InAs/In0.1875Al0.8125As0.4375Sb0.5625 on InAs(001)
functional: ML-HSE06+SOC
remark: this method failed a lab check
electron barrier from the first layer into the second: 1.24 eV

Pt (100)/AlGaN2 (100) [wurtzite (11-20)] contact
functional: ML-r²SCAN+rVV10 with HSE06 band edges
remark: this method failed a lab check
electron barrier: 2.33 eV